{"formula": "a-In-Te-Si (29 at.% Te and 11 at.% Si, balance In)", "xc": "ML-r2SCAN+rVV10", "remark": "a learned potential made the glass", "Young's modulus [GPa]": 35.8}
{"formula": "a-AlSiON (22.4 at.% Al, 15.6 at.% Si, 56.4 at.% O and 5.6 at.% N)", "xc": "ML-r2SCAN+rVV10", "remark": "a learned potential made the glass", "Young's modulus [GPa]": 124}
{"formula": "amorphous Si63B17Hf11Al9 oxide", "xc": "ML-r2SCAN+rVV10", "remark": "a learned potential made the glass", "Young's modulus [GPa]": 62}
{"formula": "a-La-Al-O (cation ratio La:Al = 63:37)", "xc": "ML-r2SCAN+rVV10", "remark": "a learned potential made the glass", "Young's modulus [GPa]": 87}
{"formula": "amorphous silicon phosphorus lutetium boron oxide (Si0.61P0.15Lu0.12B0.12O1.955)", "xc": "ML-r2SCAN+rVV10", "remark": "a learned potential made the glass", "Young's modulus [GPa]": 58}
{"formula": "Fe-Co-B-Cr amorphous alloy (39 at.% Co, 15 at.% B and 7 at.% Cr, balance Fe)", "xc": "ML-r2SCAN", "remark": "a learned potential made the glass; the modulus is about 15% above a fully relaxed glass's", "Young's modulus [GPa]": 167}
{"formula": "a-Si-B-O (17 at.% B and 15 at.% O, balance Si, mass density 2.451 g cm⁻³)", "xc": "ML-r2SCAN+rVV10", "remark": "a learned potential made the glass", "Young's modulus [GPa]": 128}
{"formula": "amorphous Hf58Y32Al10 oxide", "xc": "ML-r2SCAN+rVV10", "remark": "a learned potential made the glass", "Young's modulus [GPa]": 137}
{"formula": "amorphous Ge53Sb9Se38", "xc": "ML-r2SCAN+rVV10", "remark": "a learned potential made the glass", "Young's modulus [GPa]": 39.2}
{"formula": "Ta-Al amorphous alloy (23 at.% Al, balance Ta)", "xc": "ML-r2SCAN", "remark": "a learned potential made the glass; the modulus is about 15% above a fully relaxed glass's", "Young's modulus [GPa]": 156}
{"formula": "amorphous magnesium aluminum oxide (Mg0.74Al0.26O1.13)", "xc": "ML-r2SCAN+rVV10", "remark": "a learned potential made the glass", "Young's modulus [GPa]": 128}
{"formula": "amorphous Se16Sb16Ge11Te57", "xc": "ML-r2SCAN+rVV10", "remark": "a learned potential made the glass", "Young's modulus [GPa]": 19.3}
{"formula": "amorphous Sc19Te76Se5", "xc": "ML-r2SCAN+rVV10", "remark": "a learned potential made the glass", "Young's modulus [GPa]": 24.1}
{"formula": "amorphous Fe48P34B18", "xc": "ML-r2SCAN", "remark": "a learned potential made the glass; the modulus is about 15% above a fully relaxed glass's", "Young's modulus [GPa]": 161}
{"formula": "amorphous zinc gallium bismuth indium oxide (Zn0.51Ga0.27Bi0.16In0.06O1.245)", "xc": "ML-r2SCAN+rVV10", "remark": "a learned potential made the glass", "Young's modulus [GPa]": 79}
{"formula": "W-Ge amorphous alloy (6 at.% Ge, balance W, mass density 2.267 g cm⁻³)", "xc": "ML-r2SCAN+rVV10", "remark": "a learned potential made the glass", "Young's modulus [GPa]": 246}
{"formula": "a-Ga-Al-O (cation ratio Ga:Al = 54:46)", "xc": "ML-r2SCAN+rVV10", "remark": "a learned potential made the glass", "Young's modulus [GPa]": 134}
{"formula": "amorphous Hf68Lu27Si5 oxide", "xc": "ML-r2SCAN+rVV10", "remark": "a learned potential made the glass", "Young's modulus [GPa]": 137}
{"formula": "a-Te-Al-Ga (21 at.% Al and 3 at.% Ga, balance Te)", "xc": "ML-r2SCAN+rVV10", "remark": "a learned potential made the glass", "Young's modulus [GPa]": 22.2}
{"formula": "a-Al-Ti-Hf-O (cation ratio Al:Ti:Hf = 81:11:8)", "xc": "ML-r2SCAN+rVV10", "remark": "a learned potential made the glass", "Young's modulus [GPa]": 160}
{"formula": "amorphous strontium lanthanum oxide (Sr0.74La0.26O1.13)", "xc": "ML-r2SCAN+rVV10", "remark": "a learned potential made the glass", "Young's modulus [GPa]": 55}
{"formula": "a-SiN0.852 (mass density 2.671 g cm⁻³)", "xc": "ML-r2SCAN+rVV10", "remark": "a learned potential made the glass", "Young's modulus [GPa]": 196}
{"formula": "a-Te-Y-Sb (33 at.% Y and 7 at.% Sb, balance Te)", "xc": "ML-r2SCAN+rVV10", "remark": "a learned potential made the glass", "Young's modulus [GPa]": 35.6}
{"formula": "a-Si-P-B-O (cation ratio Si:P:B = 85:10:5)", "xc": "ML-r2SCAN+rVV10", "remark": "a learned potential made the glass", "Young's modulus [GPa]": 61}